Estimated by a model fitted to DFT

{"compound": "bulk 2H-WS2", "system": "C on the S sublattice in the first coordination shell of As occupying one W site", "method": "surrogate HSE06", "binding energy (positive if they attract) (Fermi level at the conduction band's bottom) [eV]": -0.62}
{"compound": "Mo", "system": "In_Mo-V_Mo pair, bcc", "method": "ML-predicted r2SCAN", "long-range migration barrier [eV]": 1.72}
{"compound": "SrTiO3", "space_group": "I4/mcm", "system": "interstitial zinc diffusion, tetragonal, charge 0", "method": "estimated r2SCAN", "migration energy [eV]": 1.09}
{"compound": "4H-SiC", "system": "substitutional iodine on the silicon sublattice next to a carbon interstitial", "method": "ML-estimated HSE06", "remark": "shallow levels aren't counted", "ε(+3/+2) − E_V [eV]": 0.24}
{"compound": "silicon", "system": "interstitial Mn next to the Be_i defect", "method": "ML-predicted HSE06", "binding energy (positive if they attract) (between neutral defects) [eV]": 0.99}
{"compound": "germanium", "system": "Zn in place of one Ge atom beside Bi at a Ge site", "method": "ML-HSE06", "stabilization energy of the pair in Bi_Ge(+1) + Zn_Ge(-2) → Bi_Ge–Zn_Ge(-1) [eV]": 0.8}
{"compound": "monoclinic Ga2O3", "system": "Lu atom occupying a Ga site next to substitutional Na on the Ga sublattice", "method": "ML-predicted HSE06", "remark": "shallow levels aren't counted", "ε(0/-1) − E_V [eV]": 1.26}
{"compound": "C-type Y2O3", "system": "Se replacing an O atom paired with interstitial O", "method": "ML-predicted HSE06", "energy lowering upon pairing, Se_O(0) + O_i(0) → Se_O–O_i(0) [eV]": 1.67}